Estimated by a model fitted to DFT

Compound, Space group, System, Theory, Fixed-charge binding energy for As_Zr(-1) + Hf_Zr(0) → As_Zr–Hf_Zr(-1) [eV]
monoclinic ZrO2, P21/c, As on Zr's site next to Hf on Zr's site, surrogate HSE06, 0.02